Surrogate-model predictions

ML-estimated HSE06 gives W_i^0 in GeO2 (P3121) (α-quartz) a migration energy of 1.81 eV.
ML-estimated r2SCAN predicts that the +4 state of Ge on interstitial sites in zinc-blende AlAs has a migration enthalpy of 1.98 eV.
ML-predicted HSE06 gives the H_i defect with one Y atom in place of a host C atom as its nearest neighbour in C (Fd-3m) a defect-pair binding energy for Y_C(0) + H_i(0) → Y_C–H_i(0) of 3.2 eV.
ML-predicted HSE06 gives the Cl_O-Ni_i complex in rutile SnO2 (remark: shallow levels aren't counted) a +3/+2 ionization level above the VBM of 1.55 eV.
estimated HSE06 predicts that one Sr atom in place of a host Hf atom directly beside S occupying one O site in HfO2 (Pca21) has a binding energy (positive if they attract) (Fermi level at the conduction band's bottom) of 0.17 eV.
ML-HSE06 gives Ca occupying one Ga site as a nearest neighbour of Sn at a site normally held by Ga in cubic GaAs a binding energy of the neutral pair of 1.61 eV.
ML-predicted HSE06 predicts that a single Ge atom replacing In adjacent to the Fe-on-In substitution in bixbyite In2O3 (Ia-3) (remark: shallow levels aren't counted) has a +2/+1 level relative to the VBM of 0.29 eV.
surrogate r2SCAN predicts that N on the Mo site paired with a Mo vacancy in Mo (bcc) has an activation energy for migration of 1.49 eV.
surrogate HSE06 gives the As_Al-Re_Al pair in rhombohedral perovskite LaAlO3 (remark: shallow levels aren't counted) a ε(+1/0) referenced to the valence band edge of 4.11 eV.
surrogate HSE06 gives a nearest-neighbor pair of a Li_Ga substitution and In in place of one Ga atom in β-Ga2O3 a binding energy of the pair in charge state -1 of 0.06 eV.
estimated HSE06 gives B on Cu's site next to Li on Cu's site in cuprite Cu2O (remark: shallow levels aren't counted) a thermodynamic charge transition level (+1/0) from the valence band of 1.34 eV.
estimated HSE06 gives Mg at a site normally held by C and one F atom in an interstitial position side by side in 4H-SiC (P63mc) a binding energy (Fermi level at the conduction band's bottom) of -0.21 eV.
estimated HSE06 predicts that the W_Si-V_N pair in Si2N2O (Cmc21) (remark: shallow levels aren't counted) has a -2/-3 charge-state transition energy above the VBM of 6.52 eV.
ML-estimated HSE06 gives interstitial N beside C on the Si site in alpha-quartz SiO2 (P3221) a binding energy (positive if they attract) (between neutral defects) of 1.27 eV.
ML-estimated HSE06 gives Ge on Ga's site next to Mn on Ga's site in wurtzite GaN a binding energy of the neutral pair of 2.12 eV.
ML-predicted HSE06 gives a single O vacancy immediately neighbouring Ti substituting for Sc in bixbyite Sc2O3 (remark: shallow levels aren't counted) a transition level above valence band (+2/+1) of 3.62 eV.